compound  symmetry  theory  real permittivity ε′ at 633 nm
Ba₁₂InGa₅  C2/m  ML-r2SCAN meta-GGA  -2
PtFeSi  Pnma  ML-r2SCAN meta-GGA  1
La₁₀Sn₂₀Pb₃Au₂  P6̄m2  ML-r2SCAN meta-GGA  -3
YPd3Ga2  P6/mmm  ML-r2SCAN meta-GGA  -5
ScZrMnIr  F4̄3m  ML-r2SCAN meta-GGA  1
LaSc₃TaCN₄  C2/m  ML-r2SCAN meta-GGA  5
Y₃PtAg₂  P3̄m1  ML-r2SCAN meta-GGA  -4
Rh9PtBi2  P4/mmm  ML-r2SCAN meta-GGA  -14
HfMoTe2Se2  P-3m1  ML-r2SCAN meta-GGA  11
Hf2ZnCu8P5  I4/m  ML-r2SCAN meta-GGA  7
Ba₁₂Sr₂CdMo₉O₃₆  P4̄2m  ML-r2SCAN meta-GGA  1
Bi4Pt3WAu18  P4/mmm  ML-r2SCAN meta-GGA  -10
VAuIn₂  Cmcm  ML-r2SCAN meta-GGA  6
La2Pd3Zn  P4mm  ML-r2SCAN meta-GGA  -2
ScPdZn₂  P4̄m2  ML-r2SCAN meta-GGA  -5
Ca₈Pt₂Cu  Cm  ML-r2SCAN meta-GGA  -9